Machine-learning estimates, not calculations

Calculations on La-terminated La<sub>2</sub>SiO<sub>5</sub>(010) with a CuAu(101) overlayer with estimated r2SCAN+rVV10 (remark: this method failed a lab check: a work of adhesion's change between two substrates) yield an interfacial work of separation of 0.94 J m-2.
With estimated r2SCAN+rVV10, we obtain for Os(0001) on KTaO3(110) (cubic perovskite structure) (remark: this method failed a lab check: a work of adhesion's change between two substrates) an interfacial work of separation of 1 J m-2.
Calculations on I4/mmm ZrH2(101) on Pa-3 PdSb2(100) with estimated r2SCAN+rVV10 yield an interfacial work of separation of 1.45 J m-2.
Calculations on SrF<sub>2</sub>(111) [Fm-3m] grown on BeS(110) [F-43m] with estimated r2SCAN+rVV10 yield an interfacial work of separation of 0.8 J m-2.
Calculations on YAg(100) [Pm-3m] grown on YSi(010) [Cmcm] with estimated r2SCAN+rVV10 yield an interfacial work of separation of 1.81 J m-2.
With estimated r2SCAN+rVV10, we obtain for YbIn(110) [Pm-3m] grown on Ni<sub>3</sub>Sn<sub>4</sub>(100) [C2/m] an interfacial work of separation of 2.53 J m-2.
With estimated r2SCAN+rVV10, we obtain for LaSb(100) [Fm-3m] grown on Mo<sub>2</sub>N(001) [I4<sub>1</sub>/amd] an interfacial work of separation of 1.73 J m-2.
With estimated r2SCAN+rVV10, we obtain for ScNi<sub>2</sub>(100) [Fd-3m] grown on TiN(100) [Fm-3m] an interfacial work of separation of 2.42 J m-2.
Calculations on SrSn(111) [Cmcm] grown on TaN(10-10) [P-62m] with estimated r2SCAN+rVV10 yield an interfacial work of separation of 2.64 J m-2.
Calculations on Pa-3 PtP2(110) on Pm-3m SrTiO3(110) with estimated r2SCAN+rVV10 yield an interfacial work of separation of 1.24 J m-2.
With estimated r2SCAN+rVV10, we obtain for Hf<sub>3</sub>Al<sub>3</sub>C<sub>5</sub>(0001) [P6<sub>3</sub>/mmc] grown on GeSb<sub>2</sub>Te<sub>4</sub>(0001) [R-3m] (remark: this method failed a lab check: work of separation) an interfacial work of separation of 1.56 J m-2.
Calculations on TaB(101) with a Hf(0001) overlayer with estimated r2SCAN+rVV10 (remark: this method has passed no lab check, and failed one on pairs that react) yield an interfacial work of separation of 4.3 J m-2.
With estimated r2SCAN+rVV10, we obtain for Ti<sub>6</sub>O(0001) [P-31c] grown on HfMo<sub>2</sub>(111) [Fd-3m] an interfacial work of separation of 5.83 J m-2.
Calculations on V<sub>2</sub>C(111) with an Os(0001) overlayer with estimated r2SCAN+rVV10 (remark: this method has passed no lab check, and failed one on pairs that react) yield an interfacial work of separation of 4.76 J m-2.
Calculations on SrTiO<sub>3</sub>(100) [Pm-3m] grown on MnSe(100) [Fm-3m] with estimated r2SCAN+rVV10 yield an interfacial work of separation of 1.43 J m-2.
Calculations on Li(111) [Im-3m] grown on Rh(111) [Fm-3m] with estimated r2SCAN+rVV10 yield an interfacial work of separation of 2.76 J m-2.
Calculations on Fm-3m LaBi(100) on P63/mmc AuSn(10-11) with estimated r2SCAN+rVV10 yield an interfacial work of separation of 1.25 J m-2.
Calculations on Ru(10-10) [P6<sub>3</sub>/mmc] grown on Tm(0001) [P6<sub>3</sub>/mmc] with estimated r2SCAN+rVV10 yield an interfacial work of separation of 4.71 J m-2.
Calculations on TiN(001) with an Al(111) overlayer with estimated r2SCAN+rVV10 (remark: this method has passed no lab check, and failed one on pairs that react) yield an interfacial work of separation of 1.32 J m-2.
Calculations on Ra(110) [Im-3m] grown on ZrS(001) [P4/nmm] with estimated r2SCAN+rVV10 yield an interfacial work of separation of 0.77 J m-2.
Calculations on Ir(111) on Sr-ended SrMoO3(001) (cubic perovskite structure) with estimated r2SCAN+rVV10 (remark: this method has passed no lab check, and failed one on pairs that react) yield an interfacial work of separation of 1.73 J m-2.
Calculations on PtF<sub>4</sub>(010) [Fdd2] grown on PbClF(001) [P4/nmm] with estimated r2SCAN+rVV10 yield an interfacial work of separation of 0.27 J m-2.
Calculations on Cr(110) [Im-3m] grown on GdGaO<sub>3</sub>(100) [Pnma] with estimated r2SCAN+rVV10 (remark: this method failed a lab check: work of separation) yield an interfacial work of separation of 2.62 J m-2.
Calculations on P6/mmm ThNi2(10-10) on I4/m Zr5Te4(100) with estimated r2SCAN+rVV10 yield an interfacial work of separation of 2.47 J m-2.